an ML model of the study of a defect (r²SCAN, against HSE06's band edges, with one trapped carrier's self-interaction removed) predicts that Ni incorporated on the Zn sublattice in Zn3TeS2 in Cc, #9 (remark: further charges may be stable) has an energy of formation of the defect with the Fermi energy at the gap centre, in the growth limit that favours it of 0.49 eV.
ML-HSE06 gives Y5O4(TeO3)2Br3 in C2/m, #12 a predicted E_g of 4.57 eV.
ML-GW (G₀W₀@r²SCAN) predicts that CrO2Cl2 in P2_1, #4 has a predicted E_g of 4.65 eV.
ML-r²SCAN predicts that a-Ge43As5S52 (at.%) (remark: a learned potential made the glass) has a zero-frequency dielectric constant of 14.5.
ML-r²SCAN+rVV10 gives amorphous Pb51Fe24Si18W7 oxide (remark: a learned potential made the glass) a Young modulus of 39.4 GPa.
ML-r²SCAN+rVV10 with HSE06 band edges predicts that TiAl(101) on a LiF(110) (rock salt type) substrate has an n-type Schottky barrier height of 4.95 eV.
ML-r²SCAN+rVV10 gives cubic FeSi(100)/tetragonal BaWO4(112), fit 3 (remark: this method failed a lab check) a work of separation (WoS) of 0.98 J/m^2.
ML-r²SCAN+rVV10 predicts that Ibam Mo6Si5(110) on Pm-3m LaMg(110) (remark: this method failed a lab check) has a work of separation (WoS) of 2.87 J/m^2.